Machine-learning estimates, not calculations

ML-estimated HSE06 run on 4H-SiC (P63mc, No. 186), nearest-neighbor Be(Si)–N(i) pair (remark: shallow levels aren't counted) finished: trap level Et − Ev (+/0) = 0.78 eV
ML-HSE06 run on 2H-MoS2 (P63/mmc, No. 194), nearest-neighbor Ge(Mo)–Ti(Mo) pair (remark: shallow levels aren't counted) finished: trap level Et − Ev (2-/3-) = 1.22 eV
ML-estimated HSE06 run on wurtzite ZnO (P63mc), Mg on Zn's site next to interstitial Fe finished: pair binding energy for neutral defects (> 0 is attractive) = -0.03 eV
estimated r2SCAN run on ordered zinc-blende SiGe (F-43m, No. 216), Fe hopping between interstitial positions, +2 charge state finished: migration barrier = 0.7 eV
ML-HSE06 run on C (Fd-3m, No. 227), nearest-neighbor Bi(C)–Ge(C) pair (remark: shallow levels aren't counted) finished: trap level Et − Ev (2+/+) = 0.14 eV
estimated HSE06 run on monoclinic HfO2 (P21/c), P on O's site next to interstitial O finished: pair binding energy for neutral defects (> 0 is attractive) = 3.21 eV
surrogate HSE06 run on 2H-AlN, nearest-neighbor Al(N)–Be(Al) pair (remark: shallow levels aren't counted) finished: trap level Et − Ev (3+/+) = 2.59 eV
estimated HSE06 run on wurtzite GaN (P63mc, No. 186), nearest-neighbor Be(i)–N(i) pair finished: pair binding energy for (Be(i)–N(i))^2+ formed from Be(i)^2+ + N(i)^0 (> 0 is attractive) = 1.01 eV